These calculated values have been blurred a little, so none is exact.

We report the approximate HSE06 + SOC barrier height for holes going from GaAs to In₀.₀₆₂₅Ga₀.₉₃₇₅P₀.₈₁₂₅Sb₀.₁₈₇₅ for the GaAs/In₀.₀₆₂₅Ga₀.₉₃₇₅P₀.₈₁₂₅Sb₀.₁₈₇₅ heterojunction on GaAs(001) as about 0.05 eV.
For Al0.625Ga0.375As/In0.5Ga0.5As0.125P0.875 on GaAs(001), approximate HSE06 + SOC gives the barrier height for holes going from Al₀.₆₂₅Ga₀.₃₇₅As to In₀.₅Ga₀.₅As₀.₁₂₅P₀.₈₇₅ as 0.00 eV.
The approximate HSE06 + SOC functional places the barrier height for holes going from Al₀.₈₇₅Ga₀.₁₂₅As₀.₈₇₅P₀.₁₂₅ to GaAs for the Al₀.₈₇₅Ga₀.₁₂₅As₀.₈₇₅P₀.₁₂₅/GaAs heterojunction on GaAs(001) at -0.48 eV.
For the GaSb/In₀.₁₂₅Al₀.₁₂₅Ga₀.₇₅As₀.₅Sb₀.₅ heterojunction on InP₀.₈₇₅Sb₀.₁₂₅(001), we find the approximate HSE06 + SOC barrier height for holes going from GaSb to In₀.₁₂₅Al₀.₁₂₅Ga₀.₇₅As₀.₅Sb₀.₅ to be 0.37 eV.
As for the Al₀.₅₆₂₅Ga₀.₄₃₇₅As₀.₄₃₇₅P₀.₅₆₂₅/In₀.₂₅Al₀.₇₅As₀.₈₇₅P₀.₁₂₅ heterojunction on GaAs(001), the barrier height for holes going from Al₀.₅₆₂₅Ga₀.₄₃₇₅As₀.₄₃₇₅P₀.₅₆₂₅ to In₀.₂₅Al₀.₇₅As₀.₈₇₅P₀.₁₂₅ with approximate HSE06 + SOC comes out at -0.17 eV.
Note that the approximate HSE06 + SOC barrier height for holes going from In₀.₁₂₅Al₀.₈₇₅As to In₀.₅₆₂₅Ga₀.₄₃₇₅P for the In₀.₁₂₅Al₀.₈₇₅As/In₀.₅₆₂₅Ga₀.₄₃₇₅P heterojunction on GaAs(110) is about 0.1 eV.
System: the AlAs/AlAs₀.₃₁₂₅P₀.₆₈₇₅ heterojunction on GaAs(001); functional: approximate HSE06 + SOC; barrier height for holes going from AlAs to AlAs₀.₃₁₂₅P₀.₆₈₇₅: 0.00 eV.
